Machine-learning estimates for known or invented materials (not simulated directly)

Q: What does ML-r2SCAN+rVV10 give for Na$_{4}$Si$_{7}$Ge$_{7}$S$_{12}$ in C2/m?
A: The bulk modulus is 37.8 GPa.

Task: estimate the ML-r²SCAN result for the (10-10) surface of MgW2N4 in P63/mmc.
Answer: surface energy 2.05 J/m²

Q: What does ML-r2SCAN+rVV10 give for a cubic sodium selenide (111)/monoclinic titanium trisulfide (001) junction, coincidence cell 2 (remark: this method failed a lab check)?
A: The work of separation is 0.30 J/m².

Task: estimate the ML-r2SCAN+rVV10 result for Ba$_{2}$Ta$_{2}$S$_{7}$ in C2/m.
Answer: hole mass 1.43 m_e

Q: What does ML-r2SCAN+rVV10 give for amorphous Ti92B8 oxynitride with 36% N (remark: a learned potential made the glass)?
A: The density is 4.03 g/cm³.

Task: estimate the ML-r²SCAN result for KAl7Si2F30 in C2/c.
Answer: hole mass 22.7 m_e

Task: estimate the ML-r²SCAN result for a (1 0 1)-oriented surface of Fe$_{5}$Al$_{3}$B$_{2}$ in P1.
Answer: work function 4.43 eV

Task: estimate the ML-r²SCAN result for Li$_{2}$Sn$_{2}$Te$_{3}$ in P$\bar{3}$m1.
Answer: formation energy -0.62 eV per atom

Task: estimate the ML-r2SCAN+rVV10 result for platinum (001) bonded to Zr-terminated zirconium diboride (0001) (aluminium diboride type) (remark: this method failed a lab check).
Answer: work of separation 6.20 J/m²

Task: estimate the ML-r2SCAN+rVV10 result for CuCd2AlTe4 in Pmn21.
Answer: formation energy -0.44 eV per atom

Task: estimate the ML-GGA-PBEsol result for the (0001) surface of Mn14Ta4B4C17 in R-3m.
Answer: work function 5.36 eV

Task: estimate the ML-r²SCAN result for the tin–germanium anti-site defect pair in CoSnGe in Pmc2$_{1}$ (charge: 0).
Answer: energy to exchange two nearby atoms 0.16 eV

Task: estimate the ML-r²SCAN result for the (100) surface of Ti6InAl in Amm2.
Answer: surface energy 1.83 J/m²

Q: What does an ML model of a learned potential give for amorphous Si$_{0.78}$Ta$_{0.18}$La$_{0.04}$O$_{1.123}$N$_{0.632}$?
A: The density is 3.85 g/cm³.

Q: What does ML-r²SCAN give for the silver–zinc anti-site defect pair in stannite Ag$_{2}$ZnSnTe$_{4}$ (charge: 0)?
A: The energy to exchange two nearby atoms is 0.06 eV.

Q: What does ML-r²SCAN give for the (110) surface of MgV2(PO4)2 in C2/c?
A: The surface energy is 1.01 J/m².

Task: estimate the ML-r2SCAN+rVV10 with HSE06 band edges result for palladium (001) bonded to thorium dioxide (110) (fluorite type).
Answer: electron barrier 3.66 eV

Task: estimate the ML-r²SCAN result for a (0 1 0)-oriented surface of Zr$_{3}$Ti$_{4}$SnO$_{16}$ in P$\bar{1}$ (from the bulk band edges).
Answer: ionization energy 7.72 eV

Task: estimate the ML-r²SCAN result for amorphous Si58Fe32Zr10 oxide (remark: a learned potential made the glass).
Answer: static dielectric constant 6.70

Q: What does ML-r2SCAN and HSE06 give for Sr$_{23}$Si$_{8}$XeO$_{40}$ in P4?
A: The electronic permittivity is 3.04.

Q: What does ML-r²SCAN give for an isolated Mn impurity in bcc chromium?
A: The heat of solution from its element is 0.26 eV.

Task: estimate the ML-r²SCAN result for a lanthanum monosilicide gate electrode on a-SiO$_{2}$ (remark: a learned potential made the glass; this method failed a lab check).
Answer: effective work function 3.11 eV

Q: What does ML-r2SCAN+rVV10 give for Au$_{2}$SbSe$_{3}$ in Cm?
A: The predicted band gap is 0.00 eV.

Q: What does ML-r2SCAN+rVV10 give for a (10$\bar{1}$1)-oriented surface of francium phosphide (Fr$_{3}$P) in P6$_{3}$/mmc (from the bulk band edges)?
A: The ionization energy is 1.80 eV.

Task: estimate the ML-r²SCAN result for NaBaCrH$_{6}$ in F$\bar{4}$3m.
Answer: formation energy -0.40 eV per atom

Q: What does ML-r2SCAN+rVV10 give for PrClF$_{2}$ in R$\bar{3}$m (remark: 4f levels left out)?
A: The predicted band gap is 6.21 eV.

Q: What does ML-r2SCAN+rVV10 give for the aluminum (110)–ML α-In$_{2}$Se$_{3}$ (octahedral indium down) interface?
A: The unrelaxed work of separation is 1.70 J/m².

Task: estimate the ML-r2SCAN+rVV10 result for AgPb$_{4}$O$_{4}$F in P4/n.
Answer: hole mass 1.93 m_e

Q: What does ML-r²SCAN give for NbNi$_{2}$Ir in P4/mmm?
A: The formation energy is -0.39 eV per atom.

Task: estimate the ML model of a dielectric-dependent hybrid with spin–orbit coupling result for the junction between La$_{0.5}$Y$_{0.5}$Al$_{0.75}$In$_{0.25}$O$_{3}$ and sodium antimonate on PbHf$_{0.25}$Sn$_{0.75}$O$_{3}$(001) (remark: this method failed a lab check).
Answer: electron barrier from the first layer into the second -4.04 eV

Q: What does an ML model of a learned potential give for amorphous Si$_{0.55}$La$_{0.45}$O$_{1.645}$N$_{0.087}$?
A: The density is 4.38 g/cm³.

Q: What does ML-r²SCAN give for TiC on Si(110), with segregated Sb?
A: The interface energy is 0.83 J/m².